compound, symmetry, system, theory, remark, result
body-centered cubic Nb, -, dilute solid solution of vanadium, ML-DFT (r2SCAN), -, heat of solution from its element 0.3 eV
triclinic GeSb₄SiO₇(GaO₃)₂, "P1, #1", -, ML-hybrid DFT (HSE06), -, electronic permittivity 3.5
GaSb–In₀.₆₂₅Al₀.₃₇₅As₀.₈₇₅P₀.₁₂₅ heterointerface on InAs(001), -, -, ML-HSE06+SOC, this method failed a lab check, electron barrier from the first layer into the second -0.4 eV
triclinic Na₄GeO₄, "P1̄, #2", -, ML-DFT (r2SCAN), -, mean electron mass 0.4 electron masses